Task: estimate the ML-r2SCAN result for a (102) slab of ordered K0.5Rb0.5Mg5Ir [#139].
Answer: work function φ 2.9 eV

Q: What does ML-r2SCAN give for MoReZr2 [P-3m1]?
A: The ΔHf is -0.2 eV atom⁻¹.

Q: What does ML-HSE06 give for HfP2S7 [Fddd]?
A: The high-frequency dielectric constant is 5.0.

Task: estimate the ML-r2SCAN result for Ba5Al2Sn5 [#12].
Answer: ΔHf -0.6 eV atom⁻¹